Properties predicted by machine learning for known or invented materials (not calculations)

[ML-r2SCAN on a learned potential's paths] BaCuScO3 (space group Cm, no. 8), Cu interstitial migration, ion charge: 1, path: the easiest: diffusion energy barrier = 0.23 eV